Approximate values from a learned model for possibly hypothetical materials:

Q: What does ML-r²SCAN+SOC give for C36H26P8 (P-1)?
A: The conduction-band spin-splitting coefficient α is 0.0000 eV Å.